Read every value below as a machine-learned estimate of what the stated method would give, not as a calculation or measurement. Some random noise has been added.

Result for one Fe atom in an interstitial position immediately neighbouring the P_Si substitutional defect in silicon, estimated HSE06 level, neutral-state binding energy: about 0.3 eV.
The estimated HSE06 binding energy (energy released when two neutral defects form a neutral pair) for the Ag interstitial immediately neighbouring H substituting for Si in SiGe is 3.0 eV.
Estimated HSE06 | a single Nb interstitial next to a single As atom replacing Be in BeO (P63mc) | defect-pair binding energy (all species neutral, positive for attraction) | 3.2 eV
Note on SiGe (F-43m) containing Au occupying one Si site and a single Cd atom replacing Ge as nearest neighbours (remark: all defects neutral): pair binding energy with estimated HSE06 is about 1.11 eV.
The estimated HSE06 data give the binding energy (neutral pair relative to its separate neutral parts, positive if bound) for wurtzite BeO in which the O vacancy has captured Cl at an interstitial site as 12.2 eV.
What does estimated HSE06 give for the defect-pair binding energy (all species neutral, positive for attraction) of the first-neighbour pair formed by Zn at a site normally held by Ge and a single Zn interstitial in germanium? 2.18 eV.
